Surrogate-model predictions

ML-r2SCAN+rVV10 gives a P6_322 Ni3N(10-11)/Cmcm ScSi(111) junction a work per unit area to separate the interface into two free surfaces of 3.59 J/m2.
ML-r2SCAN+rVV10 predicts that Fm-3m K2PtCl6(100) on Pmn21 AgCd2GaS4(100) has a work per unit area to separate the interface into two free surfaces of 0.32 J/m2.
ML-r2SCAN+rVV10 gives a P6_322 Ni3N(11-21)/Pnma TiB(001) junction a work per unit area to separate the interface into two free surfaces of 5.12 J/m2.
ML-r2SCAN+rVV10 predicts that a Pm-3m SrTl(100)/Pna2_1 BiInO3(110) junction (remark: this method failed a lab check: work of separation) has a work per unit area to separate the interface into two free surfaces of 1.76 J/m2.
ML-r2SCAN+rVV10 gives CuAu(101)/caesium chloride-structured RuSi(110) (remark: this method has passed no lab check, and failed one on pairs that react) a reversible work per unit area to separate the interface into two free surfaces of 2.54 J/m2.
ML-r2SCAN+rVV10 predicts that CuPd(110)/N-terminated TaN(11−21) (ε-TaN type) (remark: this method has passed no lab check, and failed one on pairs that react) has a reversible work per unit area to separate the interface into two free surfaces of 2.8 J/m2.
ML-r2SCAN+rVV10 predicts that a Pm-3m VTc(111)/Cmcm TaB(111) junction has a work per unit area to separate the interface into two free surfaces of 5.25 J/m2.
ML-r2SCAN+rVV10 predicts that Na(110) on CoSi2(111) (fluorite structure) (remark: this method has passed no lab check, and failed one on pairs that react) has a reversible work per unit area to separate the interface into two free surfaces of 1.78 J/m2.
ML-r2SCAN+rVV10 gives Pb(001)/monoclinic tungsten trioxide-structured WO3(−101) (remark: this method failed a lab check: a work of adhesion's change between two substrates) a reversible work per unit area to separate the interface into two free surfaces of 0.61 J/m2.
ML-r2SCAN+rVV10 gives Zn(0001) on Ni2Si(210) (Co2Si structure) (remark: this method has passed no lab check, and failed one on pairs that react) a reversible work per unit area to separate the interface into two free surfaces of 2.27 J/m2.
ML-r2SCAN+rVV10 gives a P6_3/mmc Ti(10-10)/C2/m Ga2O3(100) junction (remark: this method failed a lab check: work of separation) a work per unit area to separate the interface into two free surfaces of 2.27 J/m2.
ML-r2SCAN+rVV10 predicts that P63/mmc Mg(0001) on P4/nmm LaSF(001) (remark: this method failed a lab check: work of separation) has a work per unit area to separate the interface into two free surfaces of 0.61 J/m2.
ML-r2SCAN+rVV10 gives a R-3c LaCuO3(11-20)/R-3m TlBiTe2(10-14) junction (remark: this method failed a lab check: work of separation) a work per unit area to separate the interface into two free surfaces of 1.02 J/m2.
ML-r2SCAN+rVV10 gives Pm-3m Ni3Si(111) on Cmcm TiSi2(010) a work per unit area to separate the interface into two free surfaces of 3.8 J/m2.
ML-r2SCAN+rVV10 predicts that a P-6m2 TaN(10-10)/Fm-3m CaS(100) junction (remark: this method failed a lab check: work of separation) has a work per unit area to separate the interface into two free surfaces of 0.51 J/m2.
ML-r2SCAN+rVV10 gives a R-3m NaLuS2(10-14)/F-43m GaAs(100) junction a work per unit area to separate the interface into two free surfaces of 0.85 J/m2.